Learned estimates of DFT results for materials that may not exist (not simulated directly):

Calculations on Ga5IrO12Sc2 [P-1, no. 2] with ML-r2SCAN yield an effective mass of holes of 5 mₑ.
Calculations on SrMg2O3 [P-3m1] (at 300 K) with ML-r²SCAN+rVV10 yield an isotopically pure κph of 6 W/(m K).
With ML-r2SCAN, we obtain for amorphous Ta40Ni34Al26 oxynitride with 50% N (remark: a learned potential made the glass) a static dielectric constant ε0 of 18.
Calculations on the CaGe7P12(2-1-13) surface [R-3, no. 148] (from the bulk band edges) with ML-HSE06 yield a VBM depth below vacuum of 5.2 eV.
With ML-r2SCAN, we obtain for Vac_Rh× in RhSn4 [Ccce, no. 68] (Rh-rich limit) a defect formation energy of 2.4 eV.
Calculations on Zn_Ge in gamma-calcium orthogermanate (under the most favorable growth conditions for the defect) with ML-r²SCAN with HSE06 band edges (remark: further charges may be stable) yield a formation energy with the Fermi level at midgap of 2.1 eV.
With ML-r²SCAN with hybrid band edges, we obtain for a-Ta0.9Zr0.1O2.45 in contact with InGaSb2 (remark: a learned potential made the glass; this method failed a lab check) an electron injection barrier of 2.0 eV.
With ML-r2SCAN, we obtain for a film of PRu3 on a-Al2O3 (remark: a learned potential made the glass; this method failed a lab check) a WF_eff of 4.5 eV.
With ML-r²SCAN+rVV10, we obtain for the (112) surface of Tl2Zn5Te8 [I-4m2] a VBM depth below vacuum of 5.2 eV.
Calculations on Al3Ge2La3Rh [P-62m, no. 189] with ML-r2SCAN yield a bulk modulus K of 79 GPa.
With ML-r²SCAN+rVV10 with HSE06 band edges, we obtain for PtF4 (010) (Fdd2) on an InAs (110) (F-43m) substrate a barrier height for holes going from PtF4 to InAs of -1.8 eV.
With ML-r2SCAN, we obtain for the Ba2GaInO5(11-20) surface [P63/mmc, no. 194] (from the bulk band edges) a VBM depth below vacuum of 5.1 eV.
With ML-r²SCAN+rVV10, we obtain for two-layer Ta2PTe2 (remark: this method failed a lab check) a W_sep of 0.38 J m-2.
Calculations on glassy Al28.9Si10.6Zr3O31N26.4 with ML-r²SCAN+rVV10 (remark: a learned potential made the glass) yield an E-modulus of 182 GPa.
Calculations on Sc2Sb on AlAs(001) with ML-r²SCAN with HSE06 band edges (remark: this method failed a lab check) yield a ΦBn of 0.5 eV.
With ML-r²SCAN+rVV10 with HSE06 band edges, we obtain for H_i in Ba5SnTe6 [C2/m, no. 12] (under the most favorable growth conditions for the defect) (remark: further charges may be stable) a formation energy with the Fermi level at midgap of 1.7 eV.